GaAs0.25Sb0.75/CdSe on InSb(001) by ML-HSE06 + spin-orbit coupling (remark: this method failed a lab check) => VBM of GaAs0.25Sb0.75 relative to CdSe 1.19 eV
K2TiBr6 (space group P-3m1), (10-12) surface by ML-r2SCAN+U+rVV10 => surface formation energy 0.19 J/m2
cubic CCa3Tl (space group Pm-3m) by ML-r2SCAN+rVV10 => shear modulus of elasticity 32.1 GPa
orthorhombic Ag3NbS2Se2 (space group Cmm2), N substituting for S (N(S)) by ML-DFT-HSE06 (remark: further charges may be stable) => (+/0) charge transition level above the VBM 0.07 eV
ZnO(10-10) covered by LaC2 by ML-DFT-r2SCAN => interfacial energy -1.89 J/m2
InP(110) covered by ZrPt3 by ML-DFT-r2SCAN => interfacial energy 0.81 J/m2
monoclinic As3Cd2Ge2P (space group C2), C substituting for As (C(As)) by ML-r2SCAN+rVV10 with HSE06 band edges (remark: further charges may be stable) => (0/-) charge transition level above the VBM 0.01 eV
β-Al1.25In0.5Ga0.25O3/β-Al1.5In0.25Ga0.25O3 heterostructure, coherently strained to (010)-oriented β-Ga2O3 by an ML model of a dielectric-dependent hybrid + spin-orbit coupling (remark: this method failed a lab check) => CBM of β-Al1.5In0.25Ga0.25O3 relative to β-Al1.25In0.5Ga0.25O3 0.58 eV
amorphous As27Al13S45Te15 by ML-DFT-r2SCAN (remark: a learned potential made the glass) => dielectric constant κ (static) 12.9
monoclinic Ga3InO20Zn14 (space group Pm) by ML-DFT-r2SCAN => low-frequency dielectric constant 9.7
monoclinic Li2O6TeTi (010) surface (space group P2/c) by ML-DFT-r2SCAN => VBM depth below vacuum 7.35 eV
tetragonal In2NaPS2 (space group I-4m2), Ni substituting for Na (Ni(Na)) by ML-r2SCAN with HSE06 band edges (remark: further charges may be stable) => (+/0) charge transition level above the VBM 1.06 eV
LaScN2 (space group R-3m), temperature: 300 by ML-DFT-r2SCAN => isotope-pure κph at room temperature, averaged over directions (BTE, r2SCAN) 4.3 W/m·K
triclinic LiHC2O2 (space group P-1) by ML-DFT-HSE06 => ion-clamped dielectric constant 2.53
Pb(111) bonded to YVO4(100) by ML-r2SCAN+rVV10 (remark: this method failed a lab check) => work of interfacial separation per unit area 0.40 J/m2
TaNbCrRu (space group F-43m), (311) surface by an ML model of the study of adsorption in HSE06 (starting from r2SCAN's structures) => adsorption energy E_ads of CO calculated with the HSE06 hybrid functional -2.65 eV
rhombohedral Br6Tl2Zr (space group R-3) by ML-r2SCAN+rVV10 => electron effective mass m* 2.29 m₀
orthorhombic ordered GaAs0.8P0.2 (space group C222_1), calculated at 300 K by ML-DFT-r2SCAN => lattice thermal conductivity κ_pure of isotopically pure material 32 W/m·K
triclinic Ba2Bi3InScSe6Te5 (space group P-1) by ML-r2SCAN and r2SCAN+rVV10 => low-frequency dielectric constant 30.8
Ag3Bi3SiSe8 (space group P-4) by ML-r2SCAN+rVV10 => hole effective mass 0.63 m₀
Zn(0001) bonded to GaPO4(01−12) by ML-r2SCAN+rVV10 with HSE06 band edges => n-type Schottky barrier 2.13 eV
Sr0.5Pb0.5SnO3/LaAl0.5In0.5O3 heterostructure, coherently strained to (001)-oriented BaTiO3 by an ML model of a dielectric-dependent hybrid + spin-orbit coupling (remark: this method failed a lab check) => CBM of LaAl0.5In0.5O3 relative to Sr0.5Pb0.5SnO3 2.31 eV
amorphous 54SiO2–46TiO2 (mol%) by ML-DFT-r2SCAN (remark: a learned potential made the glass) => estimated bandgap with tail states 3.24 eV
BaLaMgNbO6 (space group F-43m) by ML-DFT-r2SCAN => hole effective mass 2.02 m₀